# ML estimates (not first-principles results)

ML-r2SCAN+U predicts that CaMnCd<sub>3</sub>Cu<sub>3</sub>F<sub>16</sub> in P-1 has a hole effective mass m<sub>p</sub>* of 8.0 m₀.
ML-HSE06 + spin-orbit coupling gives In0.5Al0.5As0.875P0.125/In0.75Ga0.25As on In0.8125Ga0.1875Sb(001) (remark: this method failed a lab check) a band offset CBM(In<sub>0.75</sub>Ga<sub>0.25</sub>As) − CBM(In<sub>0.5</sub>Al<sub>0.5</sub>As<sub>0.875</sub>P<sub>0.125</sub>) of -0.56 eV.
ML-HSE06 + spin-orbit coupling predicts that CdS0.75Te0.25/AlP0.25Sb0.75 on GaSb(001) (remark: this method failed a lab check) has a band offset VBM(CdS<sub>0.75</sub>Te<sub>0.25</sub>) − VBM(AlP<sub>0.25</sub>Sb<sub>0.75</sub>) of -0.92 eV.
ML-r2SCAN with HSE06 band edges gives Te on Zn's site in Sr2ZnTe3 in Pnma (in the growth that favours it most) (remark: further charges may be stable) a defect formation energy at mid-gap of 1.36 eV.
ML-r2SCAN+rVV10 with HSE06 band edges predicts that Pm-3m BaSnO3(100) on F-43m TiNiSn(100), fit 3 has a band offset VBM(BaSnO<sub>3</sub>) − VBM(TiNiSn) of -2.62 eV.
an ML model of a learned potential predicts that glassy Se-Sb-Si-Ga (36 at.% Sb, 12 at.% Si and 7 at.% Ga, balance Se) has a density ρ of 4.76 g/cm^3.
ML-r2SCAN+rVV10 predicts that Ac<sub>4</sub>I<sub>3</sub>Br<sub>4</sub>Cl<sub>4</sub>F in P2<sub>1</sub>/m has a hole effective mass m<sub>p</sub>* of 2.29 m₀.
ML-r2SCAN+U gives CoWTeO<sub>6</sub> in P2<sub>1</sub>2<sub>1</sub>2 (T = 300 K) a phonon thermal conductivity of the isotopically pure crystal of 2.34 W/m·K.
ML-r²SCAN gives melt-quenched amorphous Fe-Co-Y (33 at.% Co and 14 at.% Y, balance Fe) (remark: a learned potential made the glass) a density ρ of 7.19 g/cm^3.
ML-r2SCANh predicts that K2SmMoO4(PO4) in Ibca has an electronic part of the relative permittivity (ε<sub>el</sub>) of 2.70.
ML-r2SCAN+U gives Sr<sub>2</sub>AlNbO<sub>6</sub> in Fm-3m (T = 300 K) a phonon thermal conductivity of the isotopically pure crystal of 9.0 W/m·K.
ML-HSE06 + spin-orbit coupling gives the Ge<sub>1−x</sub>Sn<sub>x</sub> (x = 0.09375)–Al<sub>x</sub>Ga<sub>1−x</sub>As (x = 0.75) heterointerface, coherently strained to (110)-oriented GaAs (remark: this method failed a lab check) a band offset CBM(Al<sub>0.75</sub>Ga<sub>0.25</sub>As) − CBM(Ge<sub>0.90625</sub>Sn<sub>0.09375</sub>) of 0.30 eV.
ML-r²SCAN gives Mn3As in Cmcm (remark: without LO-TO splitting) a highest phonon wavenumber at q = 0 (without LO–TO splitting) of 259 cm⁻¹.
ML-r2SCAN+rVV10 predicts that Cu2Ni3Se8 in R-3m has an enthalpy of formation of -0.24 eV/atom.
ML-r2SCAN+rVV10 gives Ac<sub>2</sub>MgZr<sub>3</sub>I<sub>5</sub>N<sub>5</sub> in P2<sub>1</sub> an elastic shear modulus of 22.2 GPa.
ML-r²SCAN gives KLiBe<sub>3</sub>O<sub>4</sub> in I4/m an elastic shear modulus of 83 GPa.
ML-r²SCAN predicts that PdZr<sub>3</sub>O<sub>6</sub> in P-31m has an estimated energy gap of 0.48 eV.
ML-r2SCAN+rVV10 predicts that a stack of two BaPSe<sub>3</sub> monolayers (remark: this method failed a lab check) has a work of separation of 0.252 J m-2.
ML-r2SCAN+rVV10 with HSE06 band edges gives Fm-3m AgCl(100) on P63/m Ba4Ta2O9(10-10) a band offset VBM(AgCl) − VBM(Ba<sub>4</sub>Ta<sub>2</sub>O<sub>9</sub>) of 0.31 eV.
ML-RPBE predicts that PrMg<sub>2</sub>Cu<sub>4</sub>Ge<sub>2</sub>(01-12) in P3 has a ΔE<sub>ads</sub>(CO) at the RPBE level of -0.85 eV.
ML-r2SCAN+U gives Mg<sub>8</sub>SbO<sub>4</sub>(PO<sub>4</sub>)<sub>3</sub>F<sub>4</sub> in P1 an elastic shear modulus of 57 GPa.
ML-r2SCAN+rVV10 gives Ca<sub>8</sub>Al<sub>4</sub>In<sub>4</sub>Te<sub>5</sub>Se<sub>15</sub> in P-1 a hole effective mass m<sub>p</sub>* of 1.91 m₀.
an ML model of the study of adsorption in HSE06 (starting from r2SCAN's structures) gives Sn<sub>6</sub>Pd<sub>2</sub>B<sub>8</sub>Br<sub>3</sub>(001) in P-1 an adsorption energy E<sub>ads</sub> of S at the HSE06 level of 0.18 eV.
ML-r²SCAN predicts that the LaSi/diamond (001) interface has an interfacial energy of 3.58 J m-2.